Estimated by a model fitted to DFT

P-421c Pd4Se(001) on P42/nmc HfO2(100) / estimated r²SCAN+rVV10 (remark: this method failed a lab check: work of separation) / work of separation: 1.5 J/m²
SnSe(100) (Pnma)/BaCl₂(001) / estimated r²SCAN+rVV10 / work of separation: 0.3 J/m²
Ru(0001)/SiS₂(100) / estimated r²SCAN+rVV10 (remark: this method failed a lab check: work of separation) / work of separation: 2.1 J/m²
trigonal SiO₂(101̄1)/Li₂ZrF₆(101̄0) / estimated r²SCAN+rVV10 / work of separation: 2.1 J/m²